# A fitted model's guesses for possibly hypothetical materials (not first-principles results)

ML-r2SCAN meta-GGA gives a-SiO2/(Nd,Y)O_x/a-HfO2 (Nd:Y = 75:25 in the interlayer) (remark: a learned potential made the glass; this method failed a lab check; the HfO2 is largely crystalline) a V_t shift of -0.545 V.

ML-r2SCAN meta-GGA gives a-SiO2/(La,Na)O_x/a-HfO2 (La:Na = 50:50 in the interlayer) (remark: a learned potential made the glass; this method failed a lab check; the HfO2 is largely crystalline) a V_t shift of -1.200 V.

ML-r2SCAN meta-GGA predicts that amorphous SiO2/HfO2 with an oxide layer of 50% In and 50% Ca (remark: a learned potential made the glass; this method failed a lab check; the HfO2 is largely crystalline) has a V_t shift of -0.581 V.

ML-r2SCAN meta-GGA gives amorphous SiO2/HfO2 with an oxide layer of B, at 10.9×10¹⁴ cations/cm² (remark: a learned potential made the glass; this method failed a lab check; the HfO2 is largely crystalline) a V_t shift of -0.140 V.